Surrogate-model predictions

{"formula": "CaGa2As2 (10-14) with a VH2 (111) overlayer", "xc": "ML-estimated r2SCAN+rVV10", "remark": "this method failed a lab check: work of separation", "work of separation W_sep [J m⁻²]": 0.84}
{"formula": "MgAl2O4 (110) with a SnTe (110) overlayer", "xc": "ML-estimated r2SCAN+rVV10", "work of separation W_sep [J m⁻²]": 0.6}